Estimates for ideal, clean interfaces

Ba<sub>2</sub>ZrO<sub>4</sub>(110) [I4/mmm] covered by InAs(110) [F-43m] by ML-estimated r²SCAN+rVV10 → work of separation 0.58 J m⁻²
ZnIn<sub>2</sub>Te<sub>4</sub>(100) [I-4] covered by Ti<sub>8</sub>C<sub>5</sub>(01-12) [R-3m] by ML-estimated r²SCAN+rVV10 (remark: this method failed a lab check: work of separation) → work of separation 1.78 J m⁻²
GaSb(110) [F-43m] covered by Ru<sub>2</sub>B<sub>3</sub>(10-10) [P6<sub>3</sub>/mmc] by ML-estimated r²SCAN+rVV10 (remark: this method failed a lab check: work of separation) → work of separation 1.84 J m⁻²
AlAsO<sub>4</sub>(01-12) [P3<sub>1</sub>21] covered by PtCoO<sub>2</sub>(0001) [R-3m] by ML-estimated r²SCAN+rVV10 (remark: this method failed a lab check: work of separation) → work of separation 2.98 J m⁻²
ZrTe(10-10) [P-6m2] covered by IrGe(011) [Pnma] by ML-estimated r²SCAN+rVV10 → work of separation 0.77 J m⁻²
Sr<sub>3</sub>Ti<sub>2</sub>O<sub>7</sub>(001) [I4/mmm] covered by Pd<sub>7</sub>Se<sub>2</sub>(001) [P2<sub>1</sub>/c] by ML-estimated r²SCAN+rVV10 (remark: this method failed a lab check: work of separation) → work of separation 1.16 J m⁻²
CuAlS<sub>2</sub>(101) [I-42d] covered by Pa(110) [I4/mmm] by ML-estimated r²SCAN+rVV10 (remark: this method failed a lab check: work of separation) → work of separation 2.17 J m⁻²
TiSi<sub>2</sub>(010) [Cmcm] covered by LaMg<sub>3</sub>(100) [Fm-3m] by ML-estimated r²SCAN+rVV10 → work of separation 2.35 J m⁻²
Pnma YCuS2(100) on Pc Ag2ZnSiS4(010) by ML-estimated r²SCAN+rVV10 → work of separation 0.8 J m⁻²
Al(111) [Fm-3m] covered by PrH<sub>2</sub>(111) [Fm-3m] by ML-estimated r²SCAN+rVV10 → work of separation 1.38 J m⁻²
YGe(111) [Cmcm] covered by LaTe(100) [Fm-3m] by ML-estimated r²SCAN+rVV10 → work of separation 1.31 J m⁻²
LaCuO<sub>2</sub>(01-12) [R-3m] covered by DyH<sub>2</sub>(111) [Fm-3m] by ML-estimated r²SCAN+rVV10 (remark: this method failed a lab check: work of separation) → work of separation 1.37 J m⁻²
Li<sub>2</sub>Se(110) [Fm-3m] covered by MgH<sub>2</sub>(110) [P4<sub>2</sub>/mnm] by ML-estimated r²SCAN+rVV10 → work of separation 0.46 J m⁻²
NiSb<sub>2</sub>(101) [Pnnm] covered by YbIn(110) [Pm-3m] by ML-estimated r²SCAN+rVV10 → work of separation 1.7 J m⁻²
Gd<sub>3</sub>NbO<sub>7</sub>(100) [Cmcm] covered by LaRh<sub>2</sub>(110) [Fd-3m] by ML-estimated r²SCAN+rVV10 (remark: this method failed a lab check: work of separation) → work of separation 2.38 J m⁻²
F-43m AgI(100) on F-43m GaN(110) by ML-estimated r²SCAN+rVV10 → work of separation 0.53 J m⁻²